Estimates for ideal, clean interfaces

crystal  method  remark  result
tetragonal Ta₂Ni(101) deposited on tetragonal ZrAl₃(001)  ML-predicted r²SCAN+rVV10  -  work of separation per unit area 3.99 J m-2
P6/mmm La10Si8O3(10-10) on P63/mmc Re(10-10)  ML-predicted r²SCAN+rVV10  -  work of separation per unit area 3.51 J m-2
fcc Rh(111) deposited on hexagonal CdS(0001)A  ML-predicted r²SCAN+rVV10  this method failed a lab check: work of separation  work of separation per unit area 2.04 J m-2
Fm-3m Co(110) on Fd-3m Lu2Sn2O7(110)  ML-predicted r²SCAN+rVV10  this method failed a lab check: work of separation  work of separation per unit area 1.39 J m-2
rhombohedral RbLuS₂(0001) deposited on cubic Si(111)  ML-predicted r²SCAN+rVV10  -  work of separation per unit area 0.45 J m-2
Na(110) on ilmenite-structured ZnTiO₃(0001)  ML-predicted r²SCAN+rVV10  this method failed a lab check: a work of adhesion's change between two substrates  interface separation energy 1.2 J m-2
rhombohedral HgIn(011̄2) deposited on rhombohedral NaHF₂(112̄0)  ML-predicted r²SCAN+rVV10  this method failed a lab check: work of separation  work of separation per unit area 0.32 J m-2
Cmcm TiSi2(001) on I4/mmm TiAl3(001)  ML-predicted r²SCAN+rVV10  -  work of separation per unit area 3.14 J m-2
bcc Na(110) deposited on cubic Laves phase YNi₂(100)  ML-predicted r²SCAN+rVV10  -  work of separation per unit area 1.2 J m-2
cubic LaRh₂(110) deposited on tetragonal TaTe₄(110)  ML-predicted r²SCAN+rVV10  -  work of separation per unit area 2.09 J m-2
cubic TmAu(100) deposited on oP₁₀-CrB₄(100)  ML-predicted r²SCAN+rVV10  -  work of separation per unit area 4.12 J m-2
cubic Cs₂TeBr₆(111) deposited on hexagonal Si₃N₄(0001)  ML-predicted r²SCAN+rVV10  -  work of separation per unit area 0.62 J m-2
tetragonal YSi₂(001) deposited on cubic RuAl(100)  ML-predicted r²SCAN+rVV10  -  work of separation per unit area 5.49 J m-2
Cmcm Fe3Al2Si4(010) on I4/mcm Mo5Si3(101)  ML-predicted r²SCAN+rVV10  -  work of separation per unit area 3.76 J m-2
β′-NbRu(110) deposited on NaCl-type NdS(100)  ML-predicted r²SCAN+rVV10  -  work of separation per unit area 2.13 J m-2
CrB-type NiB(110) deposited on hexagonal LiPd(101̄1)  ML-predicted r²SCAN+rVV10  -  work of separation per unit area 2.7 J m-2
trigonal SrSb₂O₆(112̄0) deposited on trigonal La₂O₂Se(0001)  ML-predicted r²SCAN+rVV10  -  work of separation per unit area 1.43 J m-2
B2 VTc(110) deposited on MAX-phase V₂GaC(0001)  ML-predicted r²SCAN+rVV10  -  work of separation per unit area 5.7 J m-2
tetragonal TiAl(101) deposited on rhombohedral InF₃(0001)  ML-predicted r²SCAN+rVV10  this method failed a lab check: work of separation  work of separation per unit area 2.28 J m-2
Pm-3m TmIn3(110) on Pnma Ca3SiO(100)  ML-predicted r²SCAN+rVV10  this method failed a lab check: work of separation  work of separation per unit area 1.59 J m-2
orthorhombic Ni₂Ge(001) deposited on orthorhombic Fe₃Al₂Si₄(010)  ML-predicted r²SCAN+rVV10  -  work of separation per unit area 4.51 J m-2
I41/a SrMoO4(112) on Fd-3m La2Hf2O7(110)  ML-predicted r²SCAN+rVV10  -  work of separation per unit area 0.78 J m-2
hexagonal Ti₂AlC(0001) deposited on α-MoB(001)  ML-predicted r²SCAN+rVV10  -  work of separation per unit area 5.28 J m-2
Fe(110) on ZrO2-ended BaZrO3(001) (cubic perovskite structure)  ML-predicted r²SCAN+rVV10  this method failed a lab check: a work of adhesion's change between two substrates  interface separation energy 1.64 J m-2
tetragonal BaNb₄O₆(001) deposited on chalcopyrite MgGeP₂(001)  ML-predicted r²SCAN+rVV10  this method failed a lab check: work of separation  work of separation per unit area 1.08 J m-2
Mg(0001) on Nb2O5(110) (B-type pentoxide structure)  ML-predicted r²SCAN+rVV10  this method failed a lab check: a work of adhesion's change between two substrates  interface separation energy 1.48 J m-2
tetragonal PdHg(101) deposited on CrB-type TaB(010)  ML-predicted r²SCAN+rVV10  -  work of separation per unit area 3.61 J m-2
Hf(0001) on scheelite-structured CaMoO₄(112)  ML-predicted r²SCAN+rVV10  this method failed a lab check: a work of adhesion's change between two substrates  interface separation energy 2.97 J m-2
fluorite-type NiSi₂(111) deposited on tetragonal WSi₂(001)  ML-predicted r²SCAN+rVV10  -  work of separation per unit area 2.65 J m-2
orthorhombic YGe(001) deposited on rock-salt HgPo(100)  ML-predicted r²SCAN+rVV10  -  work of separation per unit area 1.46 J m-2
C40 NbGe₂(0001) deposited on face-centered cubic Ag(110)  ML-predicted r²SCAN+rVV10  -  work of separation per unit area 1.99 J m-2
hexagonal Nb₅N₆(0001) deposited on hexagonal Co(0001)  ML-predicted r²SCAN+rVV10  -  work of separation per unit area 2.7 J m-2